We used a machine-learned model to estimate what the named method would give for every value below; these are not calculations or measurements. Some random noise has been added.

The relaxed adhesion energy (work per area to split the interface, minimized over which surface keeps the impurity) for Cr(110) deposited over 5.8e14 atoms/cm² of P on sinoite-type Si2N2O(010) (remark: not checked against measurements), according to estimated r2SCAN, is about 0.8 J/m2.
Within estimated HSE06, the pair binding strength (energy by which the neutral pair lies below its separate neutral constituents) for Fe substituting for Si paired with interstitial F at nearest-neighbour distance in Si (Fd-3m) comes to 0.9 eV.
Within estimated r2SCAN+rVV10, the relaxed work of adhesion for an overlayer of Cu(111) on molybdenum disilicide-type WSi2(001) with Cl at a coverage of 0.20 ML at the buried interface (remark: this method has passed no lab check, and failed one on pairs that react) comes to 0.9 J/m².
The entry for the CuZn(110)/N-ended tungsten carbide-type TaN(0001) stack with an amount of S equivalent to 0.21 ML between the layers (remark: this method has passed no lab check, and failed one on pairs that react) records the estimated r2SCAN+rVV10 relaxed separation work as about 1.0 J/m².
The estimated r2SCAN functional places the impurity-modified work of separation for the Ir(111)/scheelite-type CaWO4(001) stack with H impurities at 6.1e14 cm⁻² between the layers (remark: not checked against measurements) at 0.26 J/m².
